Approximate values: calculated results with some random noise added.

Note that the approximate HSE06 pairing energy for EF at the VBM (isolated defects minus complex) for the vacancy-Ga pair (V_{Si}–Ga_{Si}) in 4H-SiC (remark: Ga_Si–v_Si(0) can rearrange into a lower defect; Ga_Si–v_Si can rearrange into a lower defect; v_Si can rearrange into a lower defect) is about 0.48 eV.
Within approximate r2SCAN, the pairing energy for V_{O}•• + Hᵢ′ → (V_{O}-Hᵢ)• (isolated defects minus complex) for a vacancy of O next to interstitial H in cubic Y2O3 (Ia-3) (remark: the atom fills the vacancy) comes to 2.3 eV.
For the pairing energy for EF at midgap (isolated defects minus complex) for the Y-La pair (Y_{Zr}–La_{Hf}) in ordered Hf₀.₅Zr₀.₅O₂ (Pc, ordered alloy structure), the approximate HSE06 value is 0.44 eV.
Based on approximate HSE06, the pairing energy for Al_{Si}× + Zr_{Si}× → (Al_{Si}-Zr_{Si})× (isolated defects minus complex) for the Zr-Al pair (Zr_{Si}–Al_{Si}) in low quartz (SiO₂) is estimated at about 0.32 eV.
The pairing energy for EF at the CBM (isolated defects minus complex) that approximate HSE06 assigns to the Se-O pair (Se_{P}–O_{P}) in cubic InP (F4̄3m) (remark: the host may rearrange around O_P–Se_P(0)) is about 0.45 eV.
For reference, the approximate PBE0 pairing energy for C_{O}× + La_{Al}× → (C_{O}-La_{Al})× (isolated defects minus complex) for the La-C pair (La_{Al}–C_{O}) in α-Al₂O₃ is about 0.78 eV.
At the approximate HSE06 level, the pairing energy for V_{Cd}× + Hᵢ• → (V_{Cd}-Hᵢ)• (isolated defects minus complex) for the H-vacancy pair (Hᵢ–V_{Cd}) in sphalerite-type CdTe is about 0.58 eV.
